These calculated values have been blurred a little, so none is exact

Calculations on a vacancy of Al next to interstitial H in zinc-blende AlAs [F-43m] with approximate HSE06 (remark: v_Al–H_i can rearrange into a lower defect; v_Al can rearrange into a lower defect) yield an E_bind for (V(Al)-H(i)) (q = +1) from V(Al) (q = 0) + H(i) (q = +1) (isolated defects minus complex) of 1.45 eV.
Calculations on Al on Si's site next to B on C's site in 3C-SiC [F-43m] with approximate HSE06 (remark: Al_Si(0) may not be converged) yield an E_bind for (Al(Si)-B(C)) (q = 0) from Al(Si) (q = 0) + B(C) (q = 0) (isolated defects minus complex) of 1.44 eV.
Calculations on an aluminum vacancy next to beryllium substituting for aluminum in AlN with approximate HSE06 (remark: Be_Al–v_Al can rearrange into a lower defect; v_Al can rearrange into a lower defect) yield an E_bind for (Be(Al)-V(Al)) (q = -3) from Be(Al) (q = -1) + V(Al) (q = -2) (isolated defects minus complex) of -0.61 eV.
Calculations on phosphorus substituting for sulfur next to phosphorus substituting for sulfur in 2H-MoS2 with approximate HSE06 (remark: P_S–P_S(0) has its parts in two layers) yield an E_bind for neutral pair from neutral constituents (isolated defects minus complex) of 1.31 eV.
Calculations on arsenic substituting for nitrogen next to aluminum substituting for gallium in GaN with approximate HSE06 yield an E_bind for Fermi energy at the conduction band edge (isolated defects minus complex) of 0.01 eV.
With approximate HSE06, we obtain for Au on Si's site next to S on Si's site in diamond cubic Si [Fd-3m] an E_bind for (Au(Si)-S(Si)) (q = -1) from Au(Si) (q = -1) + S(Si) (q = 0) (isolated defects minus complex) of 1.89 eV.
Calculations on W on In's site next to Zr on In's site in bixbyite In2O3 [Ia-3] with approximate HSE06 yield an E_bind for (W(In)-Zr(In)) (q = +3) from W(In) (q = +3) + Zr(In) (q = +1) + e⁻ (isolated defects minus complex) of -0.73 eV.
With approximate HSE06, we obtain for Sn on Ga's site next to interstitial H in InGaZnO4 [P2/m] (an ordered alloy) an E_bind for neutral pair from neutral constituents (isolated defects minus complex) of -0.23 eV.
With approximate HSE06, we obtain for Ca on Zr's site next to N on O's site in monoclinic ZrO2 [P21/c] an E_bind for Fermi energy at the conduction band edge (isolated defects minus complex) of -0.72 eV.
With approximate HSE06, we obtain for a nitrogen vacancy next to silicon substituting for boron in h-BN [P63/mmc] an E_bind for (Si(B)-V(N)) (q = +2) from Si(B) (q = +1) + V(N) (q = +1) (isolated defects minus complex) of 0.68 eV.
Calculations on an oxygen vacancy next to fluorine substituting for oxygen in hexagonal La2O3 with approximate HSE06 (remark: a level of v_O(-1) may be missing) yield an E_bind for (F(O)-V(O)) (q = -2) from F(O) (q = -1) + V(O) (q = -1) (isolated defects minus complex) of 0.01 eV.
With approximate HSE06, we obtain for yttrium substituting for zirconium next to tantalum substituting for hafnium in HfZrO4 [Pc] (chemically ordered alloy) an E_bind for (Ta(Hf)-Y(Zr)) (q = 0) from Ta(Hf) (q = +1) + Y(Zr) (q = -1) (isolated defects minus complex) of 0.54 eV.
With approximate HSE06, we obtain for zinc substituting for gallium next to aluminum substituting for gallium in β-Ga2O3 an E_bind for neutral pair from neutral constituents (isolated defects minus complex) of -0.28 eV.
With approximate HSE06, we obtain for antimony substituting for germanium next to antimony substituting for germanium in rutile GeO2 [P42/mnm] an E_bind for (Sb(Ge)-Sb(Ge)) (q = +2) from Sb(Ge) (q = +1) + Sb(Ge) (q = +1) (isolated defects minus complex) of -0.15 eV.
Calculations on C on As's site next to Si on Ga's site in CuAu-I ordered InGaAs2 [P-4m2] (an ordered alloy) with approximate HSE06 (remark: C_As–Si_Ga(0) can rearrange into a lower defect) yield an E_bind for Fermi energy at mid-gap (isolated defects minus complex) of 1.03 eV.
Calculations on sodium substituting for copper next to magnesium substituting for copper in cuprite (Cu2O) with approximate HSE06 yield an E_bind for (Mg(Cu)-Na(Cu)) (q = +1) from Mg(Cu) (q = +1) + Na(Cu) (q = 0) (isolated defects minus complex) of 0.13 eV.
Calculations on interstitial hydrogen next to a lanthanum vacancy in rhombohedral LaAlO3 with approximate HSE06 (remark: the host may rearrange around v_La–H_i(0)) yield an E_bind for neutral pair from neutral constituents (isolated defects minus complex) of 6.55 eV.
With approximate HSE06, we obtain for Ba on Hf's site next to interstitial Cu in monoclinic HfO2 [P21/c] an E_bind for (Ba(Hf)-Cu(i)) (q = +1) from Ba(Hf) (q = -1) + Cu(i) (q = +2) (isolated defects minus complex) of 0.98 eV.
With approximate HSE06, we obtain for a silicon vacancy next to phosphorus substituting for silicon in zinc-blende SiGe (chemically ordered alloy) (remark: P_Si–v_Si can rearrange into a lower defect; P_Si(+1) can rearrange into a lower defect) an E_bind for neutral pair from neutral constituents (isolated defects minus complex) of 0.8 eV.
With approximate HSE06, we obtain for an oxygen antisite on the nitrogen site next to fluorine substituting for oxygen in sinoite (Si2N2O) an E_bind for (F(O)-O(N)) (q = 0) from F(O) (q = -1) + O(N) (q = +1) (isolated defects minus complex) of 1.78 eV.
Calculations on interstitial oxygen next to boron substituting for silicon in beta-Si3N4 with approximate HSE06 (remark: B_Si–O_i(0) can rearrange into a lower defect; B_Si–O_i can rearrange into a lower defect) yield an E_bind for neutral pair from neutral constituents (isolated defects minus complex) of 0.96 eV.
Calculations on an yttrium vacancy next to silicon substituting for yttrium in cubic Y2O3 with approximate HSE06 (remark: the host may rearrange around Si_Y–v_Y(-4); Si_Y–v_Y(-4) may not be converged) yield an E_bind for (Si(Y)-V(Y)) (q = -4) from Si(Y) (q = -1) + V(Y) (q = -3) (isolated defects minus complex) of 0.27 eV.
With approximate HSE06, we obtain for F on O's site next to Mg on Zn's site in wurtzite ZnO [P63mc] an E_bind for neutral pair from neutral constituents (isolated defects minus complex) of -0.34 eV.
Calculations on a zinc vacancy next to aluminum substituting for zinc in zinc-blende ZnS with approximate HSE06 yield an E_bind for neutral pair from neutral constituents (isolated defects minus complex) of 2.85 eV.
With approximate HSE06, we obtain for an arsenic vacancy next to selenium substituting for arsenic in GaAs (remark: the host may rearrange around Se_As–v_As(0); Se_As–v_As can rearrange into a lower defect; v_As can rearrange into a lower defect) an E_bind for (Se(As)-V(As)) (q = 0) from Se(As) (q = +1) + V(As) (q = -1) (isolated defects minus complex) of 0.45 eV.
With approximate HSE06, we obtain for an aluminum vacancy next to magnesium substituting for aluminum in theta-Al2O3 (remark: Mg_Al–v_Al can rearrange into a lower defect) an E_bind for (Mg(Al)-V(Al)) (q = -2) from Mg(Al) (q = -1) + V(Al) (q = -1) (isolated defects minus complex) of -0.61 eV.
With approximate HSE06, we obtain for zirconium substituting for scandium next to nitrogen substituting for oxygen in cubic Sc2O3 an E_bind for (N(O)-Zr(Sc)) (q = +3) from N(O) (q = +2) + Zr(Sc) (q = +1) (isolated defects minus complex) of -0.73 eV.
With approximate HSE06, we obtain for nitrogen on a lattice site next to indium on a lattice site in Ge an E_bind for Fermi energy at mid-gap (isolated defects minus complex) of 1.37 eV.
Calculations on phosphorus substituting for silicon next to boron substituting for silicon in HfSiO4 [I41/amd] with approximate HSE06 yield an E_bind for (B(Si)-P(Si)) (q = 0) from B(Si) (q = -1) + P(Si) (q = +1) (isolated defects minus complex) of 0.22 eV.
With approximate HSE06, we obtain for interstitial hydrogen next to magnesium on a lattice site in diamond (C) an E_bind for (Mg(C)-H(i)) (q = 0) from Mg(C) (q = 0) + H(i) (q = 0) (isolated defects minus complex) of 3.78 eV.
With approximate HSE06, we obtain for an oxygen vacancy next to scandium substituting for magnesium in MgO an E_bind for neutral pair from neutral constituents (isolated defects minus complex) of 0.68 eV.
Calculations on a fluorine–calcium divacancy in CaF2 [Fm-3m] with approximate HSE06 (remark: the host may rearrange around v_Ca–v_F(+2); a lower state of v_Ca–v_F(+2) may be missing; the host may rearrange around v_Ca(+1); a lower state of v_Ca(+1) may be missing) yield an E_bind for Fermi level at the host's own trapped hole's level (isolated defects minus complex) of -0.26 eV.